Machine-learning estimates, not calculations

formula, theory, remark, work of separation [J/m²]
TaNi2(112) (I4/mmm) on top of ZrRu(100) (Pm-3m), ML-estimated r2SCAN+rVV10, -, 5.55
TaB2(10-12) (P6/mmm) on top of SnO2(100) (P4_2/mnm), ML-estimated r2SCAN+rVV10, this method failed a lab check: work of separation, 3.05
Pt2Ge3(201) (Pnma) on top of HfTe2(0001) (P-3m1), ML-estimated r2SCAN+rVV10, -, 0.55
CoSi2(110) (Fm-3m) on top of Cu3NbS4(110) (P-43m), ML-estimated r2SCAN+rVV10, this method failed a lab check: work of separation, 1.24
Fm-3m GeTe(110) on F-43m LuNiSb(110), ML-estimated r2SCAN+rVV10, -, 1.87
Ce(001)/HfO2(001) (tetragonal zirconia type), ML-estimated r2SCAN+rVV10, this method failed a lab check: a work of adhesion's change between two substrates, 1.99
Pm-3m Sr3SnO(110) on Fd-3m MgCu2(110), ML-estimated r2SCAN+rVV10, -, 1.58
LaTe(100) (Fm-3m) on top of BPO4(100) (I-4), ML-estimated r2SCAN+rVV10, this method failed a lab check: work of separation, 0.63
PdGa(110) (P2_13) on top of Ca2SiO4(100) (Pnma), ML-estimated r2SCAN+rVV10, this method failed a lab check: work of separation, 1.24
Fm-3m Al(111) on P4/nmm LiOH(001), ML-estimated r2SCAN+rVV10, this method failed a lab check: work of separation, 0.24
MgAg(110) (Pm-3m) on top of Sb2Se3(100) (Pnma), ML-estimated r2SCAN+rVV10, this method failed a lab check: work of separation, 0.95
Cmcm VB(010) on Fm-3m Rh(110), ML-estimated r2SCAN+rVV10, -, 5.43
Yb3Si5(10-11) (P-62m) on top of AgInS2(101) (I-42d), ML-estimated r2SCAN+rVV10, this method failed a lab check: work of separation, 1.73
Fm-3m Ag(100) on I-42d AgAlSe2(103), ML-estimated r2SCAN+rVV10, this method failed a lab check: work of separation, 1.02
AlAs(110) (F-43m) on top of KHoS2(10-14) (R-3m), ML-estimated r2SCAN+rVV10, -, 0.68
Ba2ZrS4(001) (I4/mmm) on top of AgBr(100) (Fm-3m), ML-estimated r2SCAN+rVV10, -, 0.65
BeS(110) (F-43m) on top of CdSe(110) (F-43m), ML-estimated r2SCAN+rVV10, -, 0.28
Fm-3m Co(100) on P42/ncm AuBr(001), ML-estimated r2SCAN+rVV10, this method failed a lab check: work of separation, 0.88
P21/m ZrTe3(001) on Pbam PbZrO3(001), ML-estimated r2SCAN+rVV10, this method failed a lab check: work of separation, 0.51
LaMg(100) (Pm-3m) on top of AlGaAs2(100) (P-4m2) [zincblende (110)], ML-estimated r2SCAN+rVV10, this method failed a lab check: work of separation, 2.01
MoN(11-20) (P6_3mc) on top of Sc2C(0001) (P-3m1), ML-estimated r2SCAN+rVV10, -, 3.66
VIr3(100) (Pm-3m) on top of ScNi2(100) (Fd-3m), ML-estimated r2SCAN+rVV10, -, 4.71
Pnma NiGe(101) on Pmc21 AlInN2(110) [wurtzite (10-10)], ML-estimated r2SCAN+rVV10, this method failed a lab check: work of separation, 1.93
I-42m Zr3GeO8(001) on R-3m MgCN2(01-12), ML-estimated r2SCAN+rVV10, -, 0.81